Formula, Space group, Functional, Result
La24CrIn3Ga6Ru5, "I4/mmm, No. 139", ML-DFT-r2SCAN, spin wave (SW) bandwidth WSW 28 meV
Mg2TiIr2In3, Amm2, ML-DFT-r2SCAN, "optical dielectric constant (real part, 633 nm) -4.3"